Surrogate-model predictions

compound  functional  remark  result
cubic rubidium sulfide (111) covered by cubic ScPt3(111)  ML-predicted r2SCAN+rVV10  this method failed a lab check: work of separation  interface separation energy 1.08 J m-2
orthorhombic AlGaN2(010) [wurtzite (10-10)] covered by cubic iron(110)  ML-predicted r2SCAN+rVV10  this method failed a lab check: work of separation  interface separation energy 2.44 J m-2
cubic Li2AgSb(110) covered by cubic MgSe2(110)  ML-predicted r2SCAN+rVV10  -  interface separation energy 1.28 J m-2
orthorhombic lead(II) oxide (100) covered by fcc palladium(100)  ML-predicted r2SCAN+rVV10  this method failed a lab check: work of separation  interface separation energy 1.36 J m-2
cubic lanthanum tristannide (100) covered by body-centered tetragonal indium(101)  ML-predicted r2SCAN+rVV10  -  interface separation energy 1.25 J m-2
hexagonal tungsten diselenide (0001) covered by rhombohedral scandium chloride (0001)  ML-predicted r2SCAN+rVV10  -  interface separation energy 0.22 J m-2
Pm-3m Ti3InN(110) on P63/mmc Zr(10-11)  ML-predicted r2SCAN+rVV10  -  interface separation energy 3.82 J m-2
orthorhombic indium(I) bromide (010) covered by post-perovskite CaPtO3(011)  ML-predicted r2SCAN+rVV10  -  interface separation energy 1.34 J m-2
orthorhombic potassium triselenide (100) covered by monoclinic aluminum niobate (110)  ML-predicted r2SCAN+rVV10  -  interface separation energy 0.78 J m-2
trigonal tellurium(10-10) covered by tetragonal cadmium tin phosphide (101)  ML-predicted r2SCAN+rVV10  -  interface separation energy 0.57 J m-2
PbFCl-type barium hydride bromide (001) covered by rhombohedral La2GeI2(0001)  ML-predicted r2SCAN+rVV10  -  interface separation energy 0.18 J m-2
hexagonal perovskite Ba5Ta4O15(0001) covered by monoclinic molybdenum dioxide (100)  ML-predicted r2SCAN+rVV10  this method failed a lab check: work of separation  interface separation energy 0.63 J m-2
interface between zirconium(0001) and vanadium disilicide (0001)  ML-predicted r2SCAN+rVV10  this method has passed no lab check, and failed one on pairs that react  work of interfacial separation per unit area 4.04 J m-2
cubic TmAu(111) covered by orthorhombic LaRh(010)  ML-predicted r2SCAN+rVV10  -  interface separation energy 2.05 J m-2
interface between calcium(001) and polar orthorhombic hafnia-type zirconia(110)  ML-predicted r2SCAN+rVV10  this method failed a lab check: a work of adhesion's change between two substrates  work of interfacial separation per unit area 1.67 J m-2
Pm-3m VRh3(100) on Pm-3m Mg3NF3(100)  ML-predicted r2SCAN+rVV10  this method failed a lab check: work of separation  interface separation energy 1.84 J m-2